Approximate values from a learned model for known or invented materials (not simulated directly)

Compound & Symmetry & Functional & Compression modulus [GPa] \\
\hline
hexagonal CaHf2N3 & P6_3/mmc, no. 194 & ML-r²SCAN & 202 \\
triclinic Ba3Pu2CdFe2O12 & P-1, no. 2 & ML-r²SCAN+U & 133 \\
Ti17Ru25Rh6Si16 & Pmmm & ML-r²SCAN & 253 \\
trigonal Zn2InPSe2 & P3m1, no. 156 & ML-r²SCAN+rVV10 & 67 \\
tetragonal Pt7MnGe2 & I4/mmm, no. 139 & ML-r²SCAN & 207 \\
tetragonal Ti3Pd4As4 & I-42m, no. 121 & ML-r²SCAN & 128 \\
monoclinic CaTi2V2N5 & C2/m, no. 12 & ML-r²SCAN & 223 \\
Zn3InZr12 & P4/mmm & ML-r²SCAN & 100 \\
cubic Cu3MoO6 & Pa-3, no. 205 & ML-r²SCAN & 127 \\
monoclinic K2MoO2S2 & C2/c, no. 15 & ML-r²SCAN+rVV10 & 23.4 \\
orthorhombic PdGa4 & Ccce, no. 68 & ML-r²SCAN+rVV10 & 90 \\
hexagonal Ti4ReSnGeN4 & P-6m2, no. 187 & ML-r²SCAN & 201 \\
monoclinic CdInGeSb3 & P2_1, no. 4 & ML-r²SCAN & 44.5 \\
BaSb5Pt6Rh4 & P-6m2 & ML-r²SCAN & 156 \\
orthorhombic ZrFe2Ni27Ge4C & Cmcm, no. 63 & ML-r²SCAN & 213 \\
tetragonal Mn4Cu2Au2N & I4/mmm, no. 139 & ML-r²SCAN & 131 \\